Values estimated by a neural network for materials that may not exist (not simulated directly):

ZnO-MgO-SiO2 glass (28 mol% MgO and 23 mol% SiO2, balance ZnO) | ML-r2SCAN+rVV10 (remark: a learned potential made the glass) | density 4.01 g/cm³
glassy Cu18Fe71W11 | ML-r²SCAN (remark: a learned potential made the glass) | density 9.57 g/cm³
amorphous Zr48Si46Hf6 oxide | ML-r2SCAN+rVV10 (remark: a learned potential made the glass) | density 4.16 g/cm³
Al2O3-ZrO2-Ta2O5 glass (41.3 mol% ZrO2 and 15.1 mol% Ta2O5, balance Al2O3) | ML-r2SCAN+rVV10 (remark: a learned potential made the glass) | density 5.09 g/cm³
Si0.69Mg0.31OxNy glass (N/(N+O) = 0.22) | ML-r2SCAN+rVV10 (remark: a learned potential made the glass) | density 2.72 g/cm³
Fe73O12Ta10W5 glass | ML-r²SCAN (remark: a learned potential made the glass) | density 9.51 g/cm³
amorphous Co62B11Fe27 | ML-r²SCAN (remark: a learned potential made the glass) | density 8.25 g/cm³
BaO-WO3-In2O3 glass (28.9 mol% WO3 and 7 mol% In2O3, balance BaO) | ML-r2SCAN+rVV10 (remark: a learned potential made the glass) | density 5.90 g/cm³
As48Ge20S21Se11 glass | ML-r2SCAN+rVV10 (remark: a learned potential made the glass) | density 4.19 g/cm³
amorphous Sr88Ta12 oxide | ML-r2SCAN+rVV10 (remark: a learned potential made the glass) | density 4.96 g/cm³
WO3-La2O3 glass (31.6 mol% La2O3, balance WO3) | ML-r2SCAN+rVV10 (remark: a learned potential made the glass) | density 6.33 g/cm³
SnO2-In2O3-HfO2-ZnO glass (17.6 mol% In2O3, 17.6 mol% HfO2 and 8.2 mol% ZnO, balance SnO2) | ML-r2SCAN+rVV10 (remark: a learned potential made the glass) | density 7.09 g/cm³
Ag10Ga12Te78 glass | ML-r2SCAN+rVV10 (remark: a learned potential made the glass) | density 5.98 g/cm³
amorphous Ag90Zn10 oxide | ML-r2SCAN+rVV10 (remark: a learned potential made the glass) | density 7.60 g/cm³
amorphous Co53Fe26Ta21 | ML-r²SCAN (remark: a learned potential made the glass) | density 11.10 g/cm³
Zn0.84Sn0.09Ga0.07O1.125 glass | ML-r2SCAN+rVV10 (remark: a learned potential made the glass) | density 5.69 g/cm³